Estimates from a network trained on simulations for known or invented materials.

| crystal | symmetry | method | remark | result |
|---|---|---|---|---|
| CoMn(201) surface | Pmma, #51 | ML-DFT-r2SCAN | - | surface energy 2.15 J/m2 |
| NaNbC | R3m, #160 | ML-r2SCAN+D4 | - | energy of formation -0.15 eV/atom |
| AlGaN₂(101̄0)/TiGa₃ interface | - | ML-r2SCAN with HSE06 band edges | this method failed a lab check | electron barrier 1.37 eV |
| Y2MgCo10Ni3W | Pmmm | ML-DFT-r2SCAN | - | energy of formation -0.04 eV/atom |